Compound; Symmetry; Theory; Result
Zn2(BO3)(OH); #4; ML-HSE06 hybrid DFT; clamped-ion dielectric permittivity ε(∞) 2.57
CoSbS; #29; ML-r2SCAN meta-GGA; clamped-ion dielectric permittivity ε(∞) 20.7
C8H22N2O7; P21; ML-HSE06 hybrid DFT; clamped-ion dielectric permittivity ε(∞) 2.30
CrGeF6·4H2O; #14; ML-HSE06 hybrid DFT; clamped-ion dielectric permittivity ε(∞) 2.08
LuBi2O4Cl; #123; ML-r2SCAN meta-GGA; electronic part of the relative permittivity at the r²SCAN level 5.11
Cs6TlGaSb4; #8; ML-r2SCAN meta-GGA; clamped-ion dielectric permittivity ε(∞) 6.49
La3Bi5TiO14; P1; ML-r2SCAN meta-GGA; clamped-ion dielectric permittivity ε(∞) 5.05
CdPtO3; #63; ML-r2SCAN meta-GGA; electronic part of the relative permittivity at the r²SCAN level 7.56
SmAl2Se4; #6; ML-r2SCAN meta-GGA; electronic part of the relative permittivity at the r²SCAN level 6.63
BaMgRuO6; #149; ML-r2SCAN+U and HSE06; clamped-ion dielectric permittivity ε(∞) 5.56
KC2; #87; ML-r2SCAN meta-GGA; electronic part of the relative permittivity at the r²SCAN level 2.91
Zn3NiMo4O16; #12; ML-r2SCAN+U and HSE06; clamped-ion dielectric permittivity ε(∞) 4.16
BeAsH; #26; ML-r2SCAN meta-GGA; clamped-ion dielectric permittivity ε(∞) 7.35
C6H8N10O10; #2; ML-HSE06 hybrid DFT; clamped-ion dielectric permittivity ε(∞) 2.87
Tm8Hf3Sn3O24; P-1; ML-r2SCAN meta-GGA; clamped-ion dielectric permittivity ε(∞) 4.08
SrNb2O6; #58; ML-HSE06 hybrid DFT; clamped-ion dielectric permittivity ε(∞) 4.42